Output of a DFT surrogate for known or invented materials.

| formula | symmetry | case | functional | result |
|---|---|---|---|---|
| Er1 I1 Te1 | P21/c, #14 | - | ML-r2SCAN+rVV10 | largest frequency gap in the phonon band structure 3 cm^-1 |
| LaCu3Au2 | Cmmm | - | ML-r²SCAN | imaginary part of the interband dielectric function at 3 eV 9 |
| Au2 Ba1 S1 Se3 Si1 | P1, #1 | - | ML-r2SCAN + SOC | VB spin splitting 23.9 meV |
| In2 Mo1 O6 | P42/mnm, #136 | (110) slab | ML-r²SCAN | direction-averaged surface stress (tensile positive) 0.9 N/m |
| Zn3Ga9Cu5Se2 | P4/mmm | - | ML-r²SCAN | plasmonic figure of merit −ε′/ε″ at 633 nm 0.6 |
| Cu2 Zn9 Zr1 | I41/amd, #141 | - | ML-r²SCAN | R(633 nm) 59 % |
| Ba2BiCoO5 | P-1 | - | ML-r2SCAN+U | spacing between the uppermost valence band and the next one of like spin 0.00 eV |
| Na2Mo2O7 | P-1 | - | ML-r²SCAN | ∂E_g/∂p -5 meV/GPa |